a-Se-Ge-Si (20 at.% Ge and 9 at.% Si, balance Se) by ML-r²SCAN+D3 (remark: a learned potential made the glass) → energy of formation -0.21 eV atom⁻¹
amorphous silicon magnesium scandium aluminum oxide (Si<sub>0.51</sub>Mg<sub>0.19</sub>Sc<sub>0.16</sub>Al<sub>0.14</sub>O<sub>1.66</sub>) by ML-r²SCAN (remark: a learned potential made the glass) → energy of formation -3.07 eV atom⁻¹